Surrogate-model predictions

Task: estimate the ML-estimated HSE06 result for one C atom in place of a host O atom with interstitial N as its nearest neighbour in monoclinic ZrO2.
Answer: binding energy for C_O(+3) + N_i(-1) → C_O–N_i(+2) 3.38 eV

Q: What does ML-estimated HSE06 give for interstitial Li next to interstitial N in wurtzite GaN?
A: The binding energy of the complex formed via Li_i(+1) + N_i(0) → Li_i–N_i(+1) is 0.52 eV.